# Neural-network predictions (not first-principles results)

Within ML-r²SCAN+rVV10 with HSE06 band edges, an orthorhombic Cr3C2(001) contact on rhombohedral Bi2Te2Se(0001) (remark: this method failed a lab check) is found to have an electron barrier of -0.76 eV. Within ML-r²SCAN+rVV10 with HSE06 band edges, a hexagonal Ru(0001) contact on monazite NdPO4(010) (remark: this method failed a lab check; 4f levels left out) is found to have an electron barrier of 3.40 eV.